Estimates for ideal, clean interfaces

compound, method, remark, W_sep [J m-2]
Ac(111) [Fm-3m] on top of LuPO4(100) [I4_1/amd], ML-estimated r²SCAN+rVV10, this method failed a lab check: work of separation, 0.96
Pm-3m CsPbCl3(100) on Fm-3m KCl(100), ML-estimated r²SCAN+rVV10, -, 0.26
Mg(0001) [P6_3/mmc] on top of BaAl2Te4(100) [P4/nbm], ML-estimated r²SCAN+rVV10, this method failed a lab check: work of separation, 0.26
Ni3Si(111) [Pm-3m] on top of Nb5Ge3(110) [I4/mcm], ML-estimated r²SCAN+rVV10, -, 4.14
K3Bi(0001) [P6_3/mmc] on top of SnSe(100) [Pnma], ML-estimated r²SCAN+rVV10, -, 0.42
CuInSe2(110) [I-42d] on top of TiS3(001) [P2_1/m], ML-estimated r²SCAN+rVV10, -, 0.23
TaN(100) [Fm-3m] on top of Ta(110) [Im-3m], ML-estimated r²SCAN+rVV10, -, 3.64
W(100) [Im-3m] on top of VRh3(110) [Pm-3m], ML-estimated r²SCAN+rVV10, -, 5.87